About these data: all values are estimated by a machine-learned model of the named method and are neither calculated nor measured. Some random noise has been added.

The entry for the P_Si substitutional defect at the Zn/Si(111) interface (remark: an idealized interface) records the ML-predicted r2SCAN solute segregation energy (energy with the dopant at its preferred interface site less that with it in the semiconductor) as -1.0 eV.
Modelling Sn substituting for Si at the boundary between Si(111) and a film of VGe2 (CrSi2 type) (remark: an idealized interface) with ML-predicted r2SCAN, one finds that the bulk-to-interface transfer energy (dopant energy at the best interface site minus that in the semiconductor) is about -0.29 eV.
If you need the best-site segregation energy (interface minus semiconductor interior) for an interface between NiSi2 and Ge(110) containing Ga substituting for Ge (remark: an idealized interface), ML-predicted r2SCAN gives -0.30 eV.
Evaluating the dopant segregation energy for the CaGe/Ge(001) interface with B on a host lattice site (remark: an idealized interface) with ML-predicted r2SCAN gives 0.0 eV.
At the ML-predicted r2SCAN level, the bulk-to-interface segregation energy for interstitial Hf at the plane of contact between La (fcc) and Si(110) (remark: an idealized interface) is about -2.33 eV.
Next is an extra Zn atom between lattice sites placed at the PtSn2-on-Si(001) interface (remark: an idealized interface), where ML-predicted r2SCAN puts the interfacial segregation energy at -2.9 eV.
According to ML-predicted r2SCAN, the segregation energy for Rh on Si(111) with substitutional As on the Si site at the interface (remark: an idealized interface) equals -0.51 eV.
ML-predicted r2SCAN predicts the interfacial segregation energy for one Pt atom in an interstitial position placed at the LaSi-on-Ge(001) interface (remark: an idealized interface) to be about -2.9 eV.
For N at a site normally held by Si at the ZrAg/Si(001) interface (remark: an idealized interface), the best-site segregation energy (interface minus semiconductor interior) at the ML-predicted r2SCAN level of theory is -3.84 eV.
The table lists the ML-predicted r2SCAN interface segregation energy for a substitutional Al atom sitting between the amorphous Al2O3 film and the Si3Ge(001) surface (remark: an idealized interface; a learned potential made the glass) as -1.7 eV.
For one W atom in an interstitial position at the junction of Nb5Si3 (relaxed from COD 1528784) and SiGe(001) (remark: an idealized interface), the best-site segregation energy (interface minus semiconductor interior) at the ML-predicted r2SCAN level of theory is -3.22 eV.
For vanadium at an interstitial site in the interfacial region of amorphous Ti0.8B0.2O1.63N0.18/SiGe(001) (remark: an idealized interface; a learned potential made the glass), we find the ML-predicted r2SCAN segregation energy (dopant energy at the best interface site minus that inside the semiconductor) to be -2.2 eV.
The bulk-to-interface segregation energy for the amorphous Ga0.9Al0.1O1.5/Si(001) heterointerface hosting an extra Co atom between lattice sites (remark: an idealized interface; a learned potential made the glass), according to ML-predicted r2SCAN, is about -0.3 eV.
The ML-predicted r2SCAN prediction for the interfacial segregation energy of the N interstitial at the interface that Si(111) forms with TiB2 (AlB2 type) (remark: an idealized interface) is about -2.1 eV.
